crystal; case; theory; remark; result
Sb (0001) on top of olivine-structured BeAl2O4 (100); -; ML-r²SCAN+rVV10; this method failed a lab check; interfacial work of separation 0.54 J/m2
fcc aluminum; isolated S solute atom; ML-r²SCAN; -; impurity solution energy relative to its pure element 0.82 eV